Learned estimates of DFT results for materials that may not exist (not first-principles results).

ML-r²SCAN with HSE06 band edges gives H at an interstitial site (H(i)) in GaIn2Sb3 (Cc) (defect formation energy minimized over growth conditions) (remark: further charges may be stable) a formation energy with Fermi level in mid gap of 1.76 eV.

ML-r²SCAN+rVV10 predicts that the (10-10) face of AsFe3Zn2 (P6/mmm) has a surface energy of 1.56 J/m2.

ML-r²SCAN+rVV10 predicts that the (11-20) face of Sc6Ni4IrAu (R-3m) has a surface energy of 1.65 J/m2.

ML-r2SCAN predicts that the interface between TiNi2Ga and F-terminated diamond (111) has an interface energy of -4.01 J/m².

ML-HSE06 predicts that C5H13NbP2O2S (P2_1/m) has an estimated band gap of 3.44 eV.

ML-r²SCAN+rVV10 with HSE06 band edges predicts that substitutional Al on the Zn site (Al(Zn)) in kesterite-type Cu2ZnGeTe4 (defect formation energy minimized over growth conditions) (remark: further charges may be stable) has a formation energy with Fermi level in mid gap of 0.36 eV.

ML-evGW0 predicts that BiNpO4(OH)2 (P-1) has an estimated band gap of 2.89 eV.

ML-r2SCAN gives a pair of Ag_Ru and Ru_Ag antisite defects in Y5RuAg2 (Pbam) (charge: 0) an energy to exchange two nearby atoms of 0.30 eV.

ML-r²SCAN+rVV10 gives BL SnCPH3O3 (remark: this method failed a lab check) a work of separation of 0.205 J/m².

ML-r2SCAN predicts that ZnSiSeS2O4 (P-31c) has a formation energy of -1.50 eV/atom.

ML-r²SCAN and r²SCAN+rVV10 predicts that AlB18As10P9 (P-43m) has a static dielectric constant of 9.5.

ML-r²SCAN, without spin-orbit coupling, over all directions gives Ba24Sr2TaAsO45 (R3m) an electron effective mass of 1.34 m_e.

an ML model of a dielectric-dependent hybrid + SOC predicts that LaScO3/PbSnO3, strained to LaScO3 (001) (remark: this method failed a lab check) has a hole barrier from the first layer into the second of -0.59 eV.

ML-r2SCAN gives Ba4Sr2TiSi3O14 (Cmcm) an electronic permittivity of 3.23.

ML-r²SCAN+rVV10, quasi-harmonic to first order gives SiCr2O4 (Fd-3m) a mean linear thermal expansion at 300 K by r2SCAN of 5.6 10⁻⁶/K.

ML-r²SCAN+rVV10 predicts that the Fm-3m Rh2P (100)/Pmmn CrSBr (001) interface (remark: this method failed a lab check) has a work of separation of 1.20 J/m².

ML-r2SCAN gives the (1 0 0) face of Ba3LaAlO6 (P2/m) (from the bulk band edges) an ionization potential of 3.53 eV.

ML-r2SCAN predicts that an Y3Al gate electrode on amorphous Al2O3 (remark: a learned potential made the glass) has a unrelaxed work of separation of 3.65 J/m².

ML-r2SCAN gives the (01-12) face of Th (R-3m) a work function of 3.39 eV.

ML-HSE06 predicts that TiCoBe2 (P321) has an estimated band gap of 0.00 eV.

ML-r²SCAN+rVV10 gives ScTiH4 (R-3m) a formation energy of -0.65 eV/atom.

ML-r²SCAN with HSE06 band edges predicts that the interface between Ti2Pd3 and ZnS (110) (remark: this method failed a lab check) has an electron barrier of 1.22 eV.

ML-r2SCAN gives LaNdZr2O7 (Imma) a bulk modulus of 171 GPa.

ML-r²SCAN+rVV10 gives the (110) surface of Hf3Si (P42/n) a work function of 3.56 eV.